Learned estimates of DFT results for possibly hypothetical materials (not calculations).

Calculations on La3Ag9Sr2 (Immm) with ML-DFT (r2SCAN) yield an interband contribution to ε_2 at 5 eV of 4.97.
Calculations on Zr3MoN6 (Cmc21) with ML-DFT (r2SCAN) yield a F_vib(100 K) of 71.9 meV per atom.